Estimates for ideal, clean interfaces

Compound, Theory, Remark, Work of separation [J/m²]
Pnma Ni2Ge(001) on Cmcm TiSi2(021), surrogate r2SCAN+rVV10, -, 3.82
film of MoGe2(001) on Fe3C(110), surrogate r2SCAN+rVV10, -, 3.44
Cmcm ZrSi2(010) on Pm-3m TiIr3(110), surrogate r2SCAN+rVV10, -, 5.78
film of Sn(101) on MgTe2O5(110), surrogate r2SCAN+rVV10, this method failed a lab check: work of separation, 0.49
Fmmm Rb2P3(001) on I4/mmm Bi2O2Se(101), surrogate r2SCAN+rVV10, -, 0.5
film of PbS(100) on AgIn5Se8(001), surrogate r2SCAN+rVV10, -, 0.43
P-6m2 WN(0001) on Pm-3m SmRh(100), surrogate r2SCAN+rVV10, -, 5.25
I4/mmm MoSi2(001) on Pm-3m ScAl3(110), surrogate r2SCAN+rVV10, -, 2.81
P63mc CdSe(10-10) on Cmcm KCuO2(010), surrogate r2SCAN+rVV10, -, 0.2
film of PaN(100) on GaP(100), surrogate r2SCAN+rVV10, this method failed a lab check: work of separation, 1.94
Mg(0001) on LaAlO3(10−14) (rhombohedral perovskite structure), surrogate r2SCAN+rVV10, this method failed a lab check: a work of adhesion's change between two substrates, 0.98
film of trigonal GeO2(10-10) on Gd3GaO6(110), surrogate r2SCAN+rVV10, -, 2.48
film of FePt(001) on ZrNi3(10-10), surrogate r2SCAN+rVV10, -, 4.66
P6/mmm TaB2(10-11) on Pm-3m LaPb3(110), surrogate r2SCAN+rVV10, -, 1.7
P42/mnm IrO2(110) on P4/nmm AgLaOS(001), surrogate r2SCAN+rVV10, this method failed a lab check: work of separation, 1.16
film of Mo(111) on ZrTe(10-10), surrogate r2SCAN+rVV10, -, 2.1